Surrogate-model predictions

## film of MnTiO3(0001) [R-3] on B(10-11) [R-3m]
ML-estimated r2SCAN+rVV10 results
work of separation: 2.85 J/m²

## film of Ho(10-10) [P63/mmc] on CuAl2(101) [I4/mcm]
ML-estimated r2SCAN+rVV10 results
work of separation: 2.94 J/m²

## film of Hf2Si(001) [I4/mcm] on Nb2GaC(10-10) [P63/mmc]
ML-estimated r2SCAN+rVV10 results
work of separation: 3.16 J/m²

## film of PdCu3(110) [Pm-3m] on YPt2(110) [Fd-3m]
ML-estimated r2SCAN+rVV10 results
work of separation: 3.82 J/m²

## Im-3m W(100) on R-3m Bi2Te2Se(0001)
ML-estimated r2SCAN+rVV10 results
remark: this method failed a lab check: work of separation
work of separation: 2.26 J/m²

## Cmcm Zr3AlN(010) on I41/a SrAu2O4(110)
ML-estimated r2SCAN+rVV10 results
remark: this method failed a lab check: work of separation
work of separation: 6.45 J/m²

## film of NbN(10-10) [P-6m2] on GeTe(110) [Fm-3m]
ML-estimated r2SCAN+rVV10 results
remark: this method failed a lab check: work of separation
work of separation: 0.6 J/m²

## film of Tl(0001) [P63/mmc] on IrO2(110) [P42/mnm]
ML-estimated r2SCAN+rVV10 results
work of separation: 1.76 J/m²

## monoclinic tungsten trioxide-structured WO3(010) covered by Co(0001)
ML-estimated r2SCAN+rVV10 results
remark: this method failed a lab check: a work of adhesion's change between two substrates
work of separation: 1 J/m²

## C2/m NbTe2(20-1) on P63/mmc Hf(0001)
ML-estimated r2SCAN+rVV10 results
work of separation: 2.12 J/m²

## film of NiAs(10-11) [P63/mmc] on Zr5Te4(100) [I4/m]
ML-estimated r2SCAN+rVV10 results
work of separation: 1.14 J/m²

## P63/mmc ZrNi3(0001) on P42/mnm CoGa3(111)
ML-estimated r2SCAN+rVV10 results
work of separation: 3.2 J/m²

## R-3m PtCoO2(01-12) on P6/mmm CoSn(10-10)
ML-estimated r2SCAN+rVV10 results
work of separation: 2.2 J/m²

## Pm-3m AuZn(110) on P-62m Pt2Ge(10-10)
ML-estimated r2SCAN+rVV10 results
work of separation: 2.81 J/m²

## film of FeNi3(100) [Pm-3m] on HgI2(001) [P42/nmc]
ML-estimated r2SCAN+rVV10 results
remark: this method failed a lab check: work of separation
work of separation: 1.52 J/m²

## film of VB2(10-12) [P6/mmm] on CoO(100) [Fm-3m]
ML-estimated r2SCAN+rVV10 results
remark: this method failed a lab check: work of separation
work of separation: 2.53 J/m²

## F-43m GaAs(110) on Pa-3 SrN2O6(110)
ML-estimated r2SCAN+rVV10 results
work of separation: 0.3 J/m²

## film of YPt2(111) [Fd-3m] on Rh(110) [Fm-3m]
ML-estimated r2SCAN+rVV10 results
work of separation: 4.42 J/m²

## film of Ti2O3(0001) [R-3c] on CuPN2(100) [I-42d]
ML-estimated r2SCAN+rVV10 results
remark: this method failed a lab check: work of separation
work of separation: 3.39 J/m²

## film of Pt2Si(101) [I4/mmm] on ThTe(110) [Pm-3m]
ML-estimated r2SCAN+rVV10 results
work of separation: 2.57 J/m²

## film of YbIn(100) [Pm-3m] on PtSn(10-10) [P63/mmc]
ML-estimated r2SCAN+rVV10 results
work of separation: 2.04 J/m²

## film of ScPt3(100) [Pm-3m] on ZrRu(111) [Pm-3m]
ML-estimated r2SCAN+rVV10 results
work of separation: 4.27 J/m²

## R-3m Ti5Al2C3(0001) on P21/c Co2Al9(011)
ML-estimated r2SCAN+rVV10 results
work of separation: 3.84 J/m²

## Ni(001) on SrHfO3(001) (orthorhombic perovskite structure)
ML-estimated r2SCAN+rVV10 results
remark: this method failed a lab check: a work of adhesion's change between two substrates
work of separation: 1.78 J/m²

## film of Pd3Sn(111) [Pm-3m] on BiNbO4(010) [Pnna]
ML-estimated r2SCAN+rVV10 results
remark: this method failed a lab check: work of separation
work of separation: 0.78 J/m²

## film of FeB(210) [Pnma] on Cd(10-10) [P63/mmc]
ML-estimated r2SCAN+rVV10 results
work of separation: 1.7 J/m²

## Pm-3n Nb3Sn(110) on Immm Na2PtO2(011)
ML-estimated r2SCAN+rVV10 results
remark: this method failed a lab check: work of separation
work of separation: 1.6 J/m²

## film of SrRuO3(010) [Pnma] on TiRe(100) [Pm-3m]
ML-estimated r2SCAN+rVV10 results
work of separation: 5.17 J/m²

## Pm-3m ZrRh3(111) on P6/mmm La10Si8O3(10-10)
ML-estimated r2SCAN+rVV10 results
work of separation: 3.31 J/m²

## film of MoO2(101) [P42/mnm] on InF3(0001) [R-3c]
ML-estimated r2SCAN+rVV10 results
remark: this method failed a lab check: work of separation
work of separation: 1.55 J/m²

## film of Pd20Te7(11-20) [R-3] on La2GeI2(0001) [R-3m]
ML-estimated r2SCAN+rVV10 results
remark: this method failed a lab check: work of separation
work of separation: 0.45 J/m²

## film of MoO3(100) [Pnma] on GaN(110) [F-43m]
ML-estimated r2SCAN+rVV10 results
work of separation: 0.44 J/m²